Machine-learning estimates, not calculations

{"compound": "Pm-3m ErMg(100) on P-3m1 CaI2(0001)", "method": "ML-estimated r2SCAN+rVV10", "remark": "this method failed a lab check: work of separation", "work of separation [J m-2]": 0.5}
{"compound": "dysprosium dihydride (110)/hexagonal yttrium disilicide (11-20) interface", "method": "ML-estimated r2SCAN+rVV10", "work of separation [J m-2]": 1.25}
{"compound": "I4/mcm Zr2Ni(101) on P63/mmc WSe2(0001)", "method": "ML-estimated r2SCAN+rVV10", "remark": "this method failed a lab check: work of separation", "work of separation [J m-2]": 1.14}
{"compound": "hafnium carbide (100)/germanium disulfide (001) interface", "method": "ML-estimated r2SCAN+rVV10", "remark": "this method failed a lab check: work of separation", "work of separation [J m-2]": 0.7}
{"compound": "titanium monosilicide (001)/SrAg5(11-21) interface", "method": "ML-estimated r2SCAN+rVV10", "work of separation [J m-2]": 1.94}
{"compound": "hafnium diboride (10-11)/yttrium monosilicide (010) interface", "method": "ML-estimated r2SCAN+rVV10", "work of separation [J m-2]": 2.86}
{"compound": "lead sulfide (100)/zinc ferrite (100) interface", "method": "ML-estimated r2SCAN+rVV10", "work of separation [J m-2]": 1.2}
{"compound": "Ti8C5(01-12)/t-ZrO2(101) interface", "method": "ML-estimated r2SCAN+rVV10", "remark": "this method failed a lab check: work of separation", "work of separation [J m-2]": 2.29}
{"compound": "CuAu(101)–BaO-terminated barium titanate (001) interface", "method": "ML-estimated r2SCAN+rVV10", "remark": "this method failed a lab check: a work of adhesion's change between two substrates", "work of separation [J m-2]": 0.74}
{"compound": "yttrium(0001)–vanadium monoboride (101) interface", "method": "ML-estimated r2SCAN+rVV10", "remark": "this method has passed no lab check, and failed one on pairs that react", "work of separation [J m-2]": 3.18}
{"compound": "zirconium disilicide (021)/vanadium(110) interface", "method": "ML-estimated r2SCAN+rVV10", "work of separation [J m-2]": 4.32}
{"compound": "Pm-3m ScAl3(111) on P-3m1 Nd2O3(0001)", "method": "ML-estimated r2SCAN+rVV10", "remark": "this method failed a lab check: work of separation", "work of separation [J m-2]": 1.18}
{"compound": "LaMg(100)/cobalt monosilicide (100) interface", "method": "ML-estimated r2SCAN+rVV10", "work of separation [J m-2]": 2.93}
{"compound": "KLaTe2(0001)/cadmium telluride (111)A interface", "method": "ML-estimated r2SCAN+rVV10", "work of separation [J m-2]": 0.39}
{"compound": "FeCo(110)/Gd2BiO2(001) interface", "method": "ML-estimated r2SCAN+rVV10", "work of separation [J m-2]": 2.93}
{"compound": "iridium(111)/aluminum(100) interface", "method": "ML-estimated r2SCAN+rVV10", "work of separation [J m-2]": 5.71}
{"compound": "Nb2AlC(0001)/thallium fluoride (100) interface", "method": "ML-estimated r2SCAN+rVV10", "remark": "this method failed a lab check: work of separation", "work of separation [J m-2]": 1.15}
{"compound": "Gd2BiO2(101)/zirconium(10-11) interface", "method": "ML-estimated r2SCAN+rVV10", "work of separation [J m-2]": 2.43}
{"compound": "R-3m SrZrN2(10-14) on Fm-3m Rb2TeCl6(110)", "method": "ML-estimated r2SCAN+rVV10", "work of separation [J m-2]": 0.74}
{"compound": "MnGa(001)/CaMg2As2(0001) interface", "method": "ML-estimated r2SCAN+rVV10", "remark": "this method failed a lab check: work of separation", "work of separation [J m-2]": 1.46}
{"compound": "LaGa2(10-12)/CoPt(001) interface", "method": "ML-estimated r2SCAN+rVV10", "work of separation [J m-2]": 3.21}
{"compound": "TbMg(100)/cubic cadmium selenide (110) interface", "method": "ML-estimated r2SCAN+rVV10", "remark": "this method failed a lab check: work of separation", "work of separation [J m-2]": 2.27}
{"compound": "I-4 ZnAl2Se4(100) on I41/amd TiO2(112)", "method": "ML-estimated r2SCAN+rVV10", "work of separation [J m-2]": 0.72}
{"compound": "Fm-3m BaS(100) on P63mc BeO(10-10)", "method": "ML-estimated r2SCAN+rVV10", "work of separation [J m-2]": 0.97}
{"compound": "zirconium monosilicide (111)/body-centered cubic tungsten(110) interface", "method": "ML-estimated r2SCAN+rVV10", "work of separation [J m-2]": 4.28}
{"compound": "SrBiO3(010)/cesium bromide (110) interface", "method": "ML-estimated r2SCAN+rVV10", "work of separation [J m-2]": 0.54}
{"compound": "Ba3In2O6(001)/arsenic triselenide (010) interface", "method": "ML-estimated r2SCAN+rVV10", "work of separation [J m-2]": 0.42}
{"compound": "CaZn2P2(10-11)/gadolinium niobate (110) interface", "method": "ML-estimated r2SCAN+rVV10", "work of separation [J m-2]": 0.77}
{"compound": "P-3m1 ZrSe2(0001) on P42/mnm MgF2(110)", "method": "ML-estimated r2SCAN+rVV10", "work of separation [J m-2]": 0.22}
{"compound": "cobalt disilicide (110)/Sb2Te2Se(0001) interface", "method": "ML-estimated r2SCAN+rVV10", "remark": "this method failed a lab check: work of separation", "work of separation [J m-2]": 0.82}
{"compound": "Nb3B4(101)/TmAu(110) interface", "method": "ML-estimated r2SCAN+rVV10", "work of separation [J m-2]": 3.21}
{"compound": "PtAl(100)/Mo3Al2C(100) interface", "method": "ML-estimated r2SCAN+rVV10", "work of separation [J m-2]": 3.33}